Throughout this document, values are a machine-learned model's estimates of what the named functional would produce, not calculations or measurements. Some random noise has been added.

The pairing energy (isolated neutral defects minus neutral pair, positive if bound) that ML-estimated HSE06 assigns to As substituting for Mo next to one Pt atom adsorbed on the sheet in monolayer MoS2 is 3.1 eV.
Going by ML-estimated HSE06, the neutral-pair binding energy (positive when the pair is more stable than its separate neutral parts) for the W-on-Ge substitution paired with Co at an interstitial site at nearest-neighbour distance in GeO2 (P3121) should be about 2.6 eV.
For the film-substrate work of separation (including relaxation, with the impurity remaining on the surface where it is more stable) for A-type sesquioxide-type La2O3(0001) covered first with 1.2e15 atoms/cm² of F and then with Bi(0001) (remark: not checked against measurements), the ML-estimated r2SCAN value is 1.45 J/m2.
ML-estimated r2SCAN | a single Zn interstitial at the boundary between Si(001) and a film of amorphous La0.8Si0.2O1.6 (remark: an idealized interface; a learned potential made the glass) | interface segregation energy | -1.0 eV
Going by ML-estimated r2SCAN, the segregation energy per atom (most stable interface position minus a position inside the semiconductor) for an interface between Pb and Si(111) containing an interstitial Ru atom (remark: an idealized interface) should be about -1.1 eV.
Method: ML-estimated HSE06; property: binding energy (energy released when two neutral defects form a neutral pair); structure: a defect pair in zinc-blende BAs with the Cl_As substitutional defect next to Ta at an interstitial site; value: 1.85 eV.
For a system consisting of a complex of one vacancy and two As and one N on adjoining lattice sites in Si, the ML-estimated HSE06 total neutral-cluster binding energy is about 5.6 eV.
Turning to Te substituting for Si at the interface of Si(001) with an overlayer of Al (remark: an idealized interface), the ML-estimated r2SCAN minimum segregation energy (interface minus semiconductor interior, at the most favourable site) amounts to about -2.2 eV.
Modelling substitutional Se paired with an interstitial Cu atom at nearest-neighbour distance in silicon with ML-estimated HSE06, one finds that the neutral-pair binding energy is 0.2 eV.
The ML-estimated r2SCAN segregation energy (negative when the best interface site is more stable than a site inside the semiconductor) for Nb at an interstitial site at an interface site in the CoAl (CsCl type)/Si(001) stack (remark: an idealized interface) is -1.8 eV.
